According to ML-r2SCAN+rVV10, amorphous Zn63In28C9 oxide (remark: a learned potential made the glass) has a density (d) of 5.85 g/cm³. According to ML-DFT (r2SCAN), the interface between Cu3Ca and a-HfO2 (remark: a learned potential made the glass; this method failed a lab check) has an effective gate work function φm,eff of 3.37 eV. At the ML model of a learned potential level, non-crystalline Ga2O3-Al2O3-Sc2O3-Ta2O5 (molar ratio 51:23:14:12) shows a mass per unit volume of 4.56 g/cm³. According to ML-r2SCAN+rVV10, Zr-terminated aluminium diboride-type ZrB2(0001) with a Re(0001) overlayer (remark: this method failed a lab check) has a work of separation W_sep of 4.98 J m-2. At the ML-r2SCAN+rVV10 with HSE06 band edges level, baryte-type BaSO4(100) with a Hf(0001) overlayer shows a barrier height ΦBn of 2.52 eV. According to ML-DFT (r2SCAN), MoPd2Au6 (C2/m) has a modulus of rigidity (G) of 39.9 GPa. At the ML-r2SCAN with hybrid band edges level, amorphous Pr0.8Er0.2O1.5 on Si3Ge (remark: a learned potential made the glass; this method failed a lab check; 4f levels left out) shows a CBO (Pr0.8Er0.2O1.5 − Si3Ge) of 1.87 eV. At the ML-DFT (r2SCAN) level, Zr in dilute solid solution in In (I4_1/amd) shows a solution enthalpy referenced to the pure solute element of -0.36 eV. At the ML-DFT (r2SCAN) level, Os in W at 400 K shows a GB segregation free energy of -1.25 eV. According to ML-DFT (r2SCAN), Bi dissolved in Cu at 450 K has a GB segregation free energy of -1.05 eV. According to ML-DFT (r2SCAN), K6Zn4SiP5 (P21/c) has an electron effective mass m* of 1.18 m_0. According to ML-DD-RSH-CAM, a F-on-O substitution (FO) in La2O2(SO4) (C2/c) (remark: further charges may be stable) has a (+/0) level relative to the valence band maximum of 7.20 eV. According to ML-r2SCAN+rVV10 with HSE06 band edges, a CuS(0001)/CdAs2O6(10-12) stack (remark: this method failed a lab check) has a barrier height ΦBn of 0.21 eV. According to ML-DFT (r2SCAN), Zr8SiAgRh2 (I4/mmm) has an ωp of 3.01 eV. According to ML-DFT (r2SCAN), KBiBe2F8 (I422) has an effective mass of a hole (m*h) of 6.7 m_0. At the ML-DFT (r2SCAN) level, CaPdO3 (Cmcm) shows a clamped-ion permittivity ε∞ computed with the r2SCAN functional of 8.1. At the ML model of the study of adsorption in HSE06+D4 (starting from r2SCAN's structures) level, the (331) surface of Hf6Ru7Al16 (Fm-3m) shows an OH adsorption energy (HSE06+D4) of -2.56 eV. According to ML-hybrid DFT (HSE06), V3O7 (Cmcm) has an estimated bandgap of 1.97 eV. According to ML-DFT (r2SCAN), a (100)-oriented surface of Mn2Nb6Ga3FePd (Amm2) has a surface energy γ of 2.12 J m-2. At the ML-r2SCAN+rVV10 level, Cs2NaInAs2 (Ibam) (temperature: 300) shows an isotope-pure κph at T = 300 K, averaged over directions (BTE, r2SCAN) of 1.29 W/(m·K). According to ML-r2SCAN on a learned potential's paths, migration of the O interstitial in Ba2TaNbO5N (P4/nmm) (path: the easiest) has a diffusion barrier of 0.69 eV. According to ML-r2SCAN+rVV10, the BaO2(110)/SiC(111)A [F-43m] interface, lattice match 4 (remark: this method failed a lab check) has a work of separation W_sep of 2.60 J m-2. According to ML-r2SCAN+rVV10, Cs3NiSe3 (C2/m) has an estimated bandgap of 0.48 eV. According to ML-DFT (r2SCAN), a (011)-oriented surface of Mg2SeO (I2_12_12_1) has a surface energy γ of 0.81 J m-2. According to ML-hybrid DFT (HSE06), amorphous Al12Ge13Se65Te10 (remark: a learned potential made the glass) has an estimated electronic gap not counting tail states of 2.06 eV. According to ML-DD-RSH-CAM, At on O's site in Mg5(BO3)3F (Pnma) (remark: further charges may be stable) has a (+/0) level relative to the valence band maximum of 6.37 eV. At the ML-DFT (r2SCAN) level, Zr4RuCu (Cmmm) shows a K0 of 129 GPa. According to ML-DFT (r2SCAN), the interface between crystalline Zr3MoC4 and a-Al2O3 (remark: a learned potential made the glass; this method failed a lab check) has an effective gate work function φm,eff of 3.91 eV. At the ML-r2SCAN with HSE06 band edges level, a vacant Se site (VSe) in Zn2Cd4Sn3Se4S8 (C2/c) (in the growth regime where the defect forms most readily) (remark: further charges may be stable) shows a formation energy with the Fermi level at midgap of 1.17 eV. According to ML-r2SCAN with HSE06 band edges, F on Se's site in Mg3Ga2Se6 (C2) (in the growth that favours it most) (remark: further charges may be stable) has a formation energy with the Fermi level at midgap of 1.34 eV. According to ML-r2SCAN+rVV10, the ZnGeO3(0001)/HgCdTe2(001) [zincblende (100)] interface (remark: this method failed a lab check) has a work of separation W_sep of 0.52 J m-2. According to ML-DFT (r2SCAN), YPt4Al3 (R-3m) has a modulus of rigidity (G) of 63 GPa.